Approximate values: calculated results with some random noise added.

For reference, the approximate r2SCAN+rVV10 work of separation for Mg(0001) bonded to B-ended NbB2(0001) is about 3.0 J/m².
As for the MoCl3 homobilayer, the work of separation with approximate r2SCAN+rVV10 comes out at about 0.16 J/m².
For a tetragonal Bi2O2Se(103)/M-LiTa3O8(11-1) stack, the work of separation at the approximate r2SCAN+rVV10 level of theory is 1.2 J/m².
The predicted work of separation for a β′-TaRu(101)/B2 YAg(110) stack, using approximate r2SCAN+rVV10, is 3.36 J/m².
Turning to a tetragonal SnO2(101)/trigonal BaSb2O6(11-20) stack, the approximate r2SCAN+rVV10 work of separation amounts to 1.52 J/m².
The approximate r2SCAN+rVV10 number for the work of separation of Fd-3m MgAl2O4(110) on P4mm BaTiO3(110) is 2.7 J/m².
Going by approximate r2SCAN+rVV10, the work of separation for a tetragonal MoO2(101)/orthorhombic AlGaN2(100) [wurtzite (11-20)] stack (remark: this method failed a lab check: work of separation) should be 3.03 J/m².
For reference, the approximate r2SCAN+rVV10 work of separation for a hexagonal ScB2(10-11)/rhombohedral Bi4Te3(10-11) stack (remark: this method failed a lab check: work of separation) is 1.70 J/m².
System: W(110) on Ta-ended TaN(10−11) (tungsten carbide structure); functional: approximate r2SCAN+rVV10; work of separation: 5.25 J/m².
For RuAl(110) bonded to CaWO4(001) (remark: this method failed its lab check), we find the approximate r2SCAN+rVV10 work of separation to be 1.33 J/m².
In the case of a cubic AlP(110)/zinc-blende ZnTe(110) stack, the work of separation from approximate r2SCAN+rVV10 is about 0.5 J/m².
Evaluating the work of separation for Cu(001) on BaO-ended BaTiO3(001) (cubic perovskite structure) (remark: this method failed a lab check: a work of adhesion's change between two substrates) with approximate r2SCAN+rVV10 gives about 0.6 J/m².
Modelling Ag(001) on RuO2(101) (rutile structure) with approximate r2SCAN+rVV10, one finds that the work of separation is about 1.87 J/m².
